Output of a DFT surrogate for materials that may not exist

1L GeS on a NbC(100) electrode by ML-r²SCAN+rVV10 => unrelaxed work of separation W_sep 0.83 J m⁻²
monolayer SnS on CoSi2(111) by ML-r²SCAN+rVV10 => unrelaxed work of separation W_sep 0.79 J m⁻²
1L Bi2Te3 on a Pd(100) electrode by ML-r²SCAN+rVV10 => unrelaxed work of separation W_sep 2.42 J m⁻²
1L PtTe2 on a TiTe2 electrode by ML-r²SCAN+rVV10 => unrelaxed work of separation W_sep 0.28 J m⁻²
1L α-In2Se3 (octahedral In down) on a Cu(100) electrode by ML-r²SCAN+rVV10 => unrelaxed work of separation W_sep 1.58 J m⁻²
1L ZrSe2 on an Os(10-10) electrode by ML-r²SCAN+rVV10 => unrelaxed work of separation W_sep 1.67 J m⁻²
1L MoS2 on an Y(0001) electrode by ML-r²SCAN+rVV10 => unrelaxed work of separation W_sep 2.11 J m⁻²
1L SnS on a VN(100) electrode by ML-r²SCAN+rVV10 => unrelaxed work of separation W_sep 0.66 J m⁻²
1L GaS on a Hf(10-10) electrode by ML-r²SCAN+rVV10 => unrelaxed work of separation W_sep 6.13 J m⁻²
1L BiOCl on a TaC(100) electrode by ML-r²SCAN+rVV10 => unrelaxed work of separation W_sep 0.48 J m⁻²
monolayer TiS3 on VTe2 by ML-r²SCAN+rVV10 => unrelaxed work of separation W_sep 0.31 J m⁻²
1L phosphorene on a PdBi2 electrode by ML-r²SCAN+rVV10 => unrelaxed work of separation W_sep 0.42 J m⁻²
1L Bi2Te3 on a Ca2N electrode by ML-r²SCAN+rVV10 => unrelaxed work of separation W_sep 2.00 J m⁻²
1L PtTe2 on a Pb(111) electrode by ML-r²SCAN+rVV10 => unrelaxed work of separation W_sep 0.53 J m⁻²
monolayer MoS2 on Cr(110) by ML-r²SCAN+rVV10 => unrelaxed work of separation W_sep 2.08 J m⁻²
1L α-In2Se3 (octahedral In down) on a HfN(100) electrode by ML-r²SCAN+rVV10 => unrelaxed work of separation W_sep 2.49 J m⁻²